* Ce(001) on NbN(001) (rock salt structure): ML-r²SCAN+rVV10 equilibrium interfacial distance d_0 2.4 Å
* P2TeS2 in Cc, at 300 K: ML-r²SCAN+rVV10 κ_ph ∥ c 1.1 W m⁻¹ K⁻¹